Calculated results with some random noise added

1. HfZrO4 (space group Pc), Y on the Hf sublattice and substitutional Y on the Hf site on neighbouring sites, an ordered alloy: approximate HSE06 (remark: the host may rearrange around Y_Hf–Y_Hf(+2); the host may rearrange around Y_Hf–Y_Hf(+1)) ε(+2/+1) above the valence band maximum 0.43 eV
2. wurtzite GaN, C on Ga's site next to C on Ga's site: approximate HSE06 transition level for 0/-1 relative to the VBM 2.88 eV
3. wurtzite ZnO (space group P63mc), vacancy left by a missing O atom directly beside substitutional Si on the Zn site: approximate HSE06 (remark: Si_Zn–v_O(+4) may not be converged) energy of the +4/+2 transition above the valence band top 1.28 eV
4. 4H-SiC, Sc_Si substitutional defect in the first coordination shell of one Ti atom in place of a host Si atom: approximate HSE06 (remark: at or just beyond a band edge in HSE06) ε(+1/0) above the valence band maximum -0.61 eV
5. alpha-Al2O3 (space group R-3c), single H interstitial as a nearest neighbour of substitutional Ti on the Al site: approximate HSE06 +2/+1 thermodynamic level (from VBM) 3.51 eV
6. bulk 2H-WS2, C substituting for S adjacent to a single W vacancy: approximate HSE06 ε(-1/-2) referenced to the valence band edge 1.18 eV
7. α-quartz SiO2, single B atom replacing Si and Li at an interstitial site side by side: approximate HSE06 energy of the +1/0 transition above the valence band top 0.31 eV
8. monoclinic HfO2 (space group P21/c), Ti on Hf's site next to interstitial H: approximate HSE06 0/-2 thermodynamic level (from VBM) 4.69 eV
9. InGaZnO4 (space group P2/m), substitutional lithium on the zinc sublattice paired with tin replacing an indium atom, an ordered alloy: approximate HSE06 transition level above valence band (+2/+1) -0.23 eV
10. hexagonal La2O3, C on the O site: approximate HSE06 position of the 0/-1 level above the VBM 2.64 eV
11. bulk hexagonal BN, O_N substitution next to substitutional Si on the B sublattice: approximate HSE06 location of ε(+1/0) above the valence band edge 2.47 eV
12. bixbyite Sc2O3, Al_Sc-F_O complex: approximate HSE06 ε(+1/0) above the valence band maximum 5.08 eV
13. rhombohedral LaAlO3, N on O's site next to N on O's site: approximate HSE06 +2/+1 level, VBM-referenced 1.54 eV
14. cubic Y2O3 (space group Ia-3), vacancy of Y next to interstitial H: approximate HSE06 thermodynamic charge transition level (-2/-4) from the valence band 4.14 eV
15. zinc-blende GaAs (space group F-43m), nearest-neighbor pair of a vacant As site and substitutional Cu on the Ga sublattice: approximate HSE06 transition level above valence band (+1/-1) 0.62 eV
16. germanium, Si substituting for Ge as a nearest neighbour of the N-on-Ge substitution: approximate HSE06 thermodynamic charge transition level (+1/0) from the valence band 0.53 eV